| compound | space group | theory | Δn(λ → ∞) |
|---|---|---|---|
| Li2HgSBr2 | P-1 | ML-r²SCAN+rVV10 shifted to the HSE06 gap | 0.118 |
| Ba3Al2As4 | C2/c | ML-r²SCAN+rVV10 shifted to the HSE06 gap | 0.121 |
| C19H14NOVS | P-1 | ML-r²SCAN+rVV10 shifted to the HSE06 gap | 0.40 |
| Ba2Mg10AlAgS14 | C2/m | ML-r²SCAN shifted to the HSE06 gap | 0.0208 |
| Li3Sr2PaS6 | C2/m | ML-r²SCAN+rVV10 shifted to the HSE06 gap | 0.039 |
| C3H19NNa2O12P2 | P-1 | ML-r²SCAN+rVV10 shifted to the HSE06 gap | 0.038 |
| AgCu(NH3)4(SHfN)3 | C2/m | ML-r²SCAN+rVV10 shifted to the HSE06 gap | 0.119 |
| Pb4S3I2 | C2/m | ML-r²SCAN+rVV10 shifted to the HSE06 gap | 0.178 |
| NaAg2PaCl8 | P-1 | ML-r²SCAN+rVV10 shifted to the HSE06 gap | 0.155 |
| C13H12ClN3O3 | Cc | ML-r²SCAN+rVV10 shifted to the HSE06 gap | 0.38 |
| OH6BeBr3P | Pc | ML-r²SCAN+rVV10 shifted to the HSE06 gap | 0.037 |
| Mg3MnCl8 | Cm | ML-r²SCAN+U shifted to the HSE06 gap | 0.0215 |
| Ba2HCl2F | P4/nmm | ML-r²SCAN shifted to the HSE06 gap | 0.0070 |
| C6H15ClN3NaO3 | P31c | ML-r²SCAN+rVV10 shifted to the HSE06 gap | 0.0136 |
| Sr3Ca3H10Br2 | Cm | ML-r²SCAN shifted to the HSE06 gap | 0.0172 |
| C28H28Cl2Sn2 | P-1 | ML-r²SCAN+rVV10 shifted to the HSE06 gap | 0.109 |
| Li2Pb(IO3)6 | P4/mmm | ML-r²SCAN shifted to the HSE06 gap | 0.069 |
| Rb2BeSiO4 | P21/c | ML-r²SCAN shifted to the HSE06 gap | 0.0089 |
| K5CeS5 | C2/m | ML-r²SCAN+rVV10 shifted to the HSE06 gap | 0.089 |
| Na6Zr3Ga6Sb6S32 | Cm | ML-r²SCAN+rVV10 shifted to the HSE06 gap | 0.167 |
| Na2CaPbCl6 | R3 | ML-r²SCAN+rVV10 shifted to the HSE06 gap | 0.0144 |
| Na3AmBr3I3 | R3 | ML-r²SCAN+rVV10 shifted to the HSE06 gap | 0.0202 |
| P2N3H | Cmc21 | ML-r²SCAN shifted to the HSE06 gap | 0.048 |
| NbVAg2O6 | R3m | ML-r²SCAN shifted to the HSE06 gap | 0.099 |
| Ca2La3PaN6 | C2/m | ML-r²SCAN shifted to the HSE06 gap | 0.079 |
| Cs2TlIn3F12 | R-3m | ML-r²SCAN shifted to the HSE06 gap | 0.0217 |
| CsTa3O6(SO3)2 | P-3m1 | ML-r²SCAN shifted to the HSE06 gap | 0.128 |
| CoIrF6 | C2/c | ML-r²SCAN shifted to the HSE06 gap | 0.126 |
| O3H9Br2N | P21/c | ML-r²SCAN+rVV10 shifted to the HSE06 gap | 0.054 |
| KTcH2F8 | P-1 | ML-r²SCAN+rVV10 shifted to the HSE06 gap | 0.131 |
| Cs2NaSrCl5 | Cmcm | ML-r²SCAN+rVV10 shifted to the HSE06 gap | 0.0100 |
| TlY(SO4)2 | P-3 | ML-r²SCAN shifted to the HSE06 gap | 0.0131 |